# Values estimated by a neural network for real and hypothetical materials (not simulated directly)

(011) LiCs<sub>2</sub>In<sub>3</sub>F<sub>12</sub> surface in Amm2 by ML-r2SCAN+rVV10 → surface energy 0.54 J m⁻²
(011) CuAuSn<sub>3</sub> surface in P-1 by ML-r2SCAN meta-GGA → surface energy 0.55 J m⁻²
TmPd2Si2 in I4/mmm, (103) surface by ML-r2SCAN meta-GGA → surface energy 1.40 J m⁻²
(011) Ba<sub>3</sub>Sr<sub>3</sub>Ni<sub>14</sub>B<sub>4</sub> surface in Amm2 by ML-r2SCAN meta-GGA → surface energy 0.89 J m⁻²
(0001) Cu<sub>2</sub>Cr<sub>3</sub>S<sub>5</sub> surface in P6/mmm by ML-r2SCAN+rVV10 → surface energy 0.80 J m⁻²
(100) Li<sub>12</sub>Ta<sub>3</sub>NbSe<sub>12</sub>S<sub>4</sub> surface in I-42m by ML-r2SCAN+rVV10 → surface energy 0.34 J m⁻²
(001) Cu<sub>2</sub>HgSnTeS<sub>3</sub> surface in Cm by ML-r2SCAN meta-GGA → surface energy 0.29 J m⁻²
Pb<sub>2</sub>V<sub>2</sub>O<sub>7</sub> (lead(II) pyrovanadate) in C2/m, (021) face by ML-r2SCAN meta-GGA → surface energy 0.32 J m⁻²